Rough figures, taken from calculations and perturbed at random.

The electron barrier from the first layer into the second for the In₀.₁₂₅Ga₀.₈₇₅P/Al₀.₆₂₅Ga₀.₃₇₅As₀.₁₂₅P₀.₈₇₅ heterojunction, pseudomorphic on GaP(001), according to approximate HSE06+SOC, is -0.5 eV.
Applied to cobalt containing dissolved yttrium at 450 kelvin, approximate r2SCAN gives the segregation energy at the deepest site as about -2.8 eV.
For the Mg-Mg pair (MgTi–MgTi) in anatase TiO₂, approximate HSE06 gives the metastable transition level above valence band (-3/-4) as about 1.0 eV.
This section concerns the Bi-Al pair (BiSi–AlSi) in c-Si, whose lowest energy found relative to the nearest pair (charge 0, 4.52 Å apart) in approximate r2SCAN is about 0.3 eV.
According to approximate HSE06, the binding energy (positive if they attract) (between neutral defects) for Hf on In's site next to a vacancy of O in bixbyite In2O3 (Ia-3) equals -0.4 eV.
Turning to the Zr-Si pair (ZrAl–SiAl) in alpha-Al₂O₃, the approximate PBE0 metastable transition level above valence band (0/-1) amounts to 7.9 eV.
In approximate HSE06, the metastable transition level below conduction band (+5/+4) associated with the H-N pair (Hᵢ–N_O) in InGaZnO₄ (P2/m, ordered alloy phase) (remark: N_O–H_i(+5) may not be converged) is about 1.8 eV.
The metastable transition level below conduction band (-1/-2) for Al on Hf's site next to Y on Hf's site in HfO2 (Pca21), according to approximate HSE06, is about 4.2 eV.
The binding energy (positive if they attract) (Si_Hf(-2) + W_Hf(-1) → Si_Hf–W_Hf(-3)) obtained with approximate PBE0 for the W-Si pair (WHf–SiHf) in HfZrO₄ (Pc, ordered alloy phase) (remark: some electrons of Si_Hf–W_Hf(-3) may be the host's own; some electrons of Si_Hf(-2) may be the host's own) is about 0.30 eV.
If you need the metastable transition level below conduction band (0/-1) for the La-La pair (LaHf–LaHf) in monoclinic HfO₂ (P2₁/c) (remark: the host may rearrange around La_Hf–La_Hf(0)), approximate HSE06 gives about 4.76 eV.
Evaluating the segregation energy from the bulk for Al for Ge in plane 2 (site 4, with 1 Ti, 3 Ge and 1 Si as neighbours) at a contact of amorphous Ti0.33(Si,Ge)0.67 on Si0.5Ge0.5, sample 4 with approximate r2SCAN (VASP, relaxed) gives about -0.99 eV.
The electron barrier from the lower sheet into the upper obtained with approximate r2SCAN+rVV10 with HSE06 band edges for monolayer WSTe stacked on monolayer HfNBr is about 1.61 eV.
Going by approximate HSE06, the migration barrier (along [0 1 0]) for Fe migration by the interstitial mechanism in InGaZnO4 (P2/m, ordered crystalline, charge +2, unpaired electrons: 4) should be about 0.14 eV.
At the approximate r2SCAN level, the free energy of segregation to grain boundaries for O in Mo at 900 K is about -2.7 eV.
What does approximate HSE06 give for the migration barrier (within the (0 0 1) plane) of interstitial Sb diffusion in SnO (P4/nmm, tetragonal, -1 charge state)? about 0.23 eV.
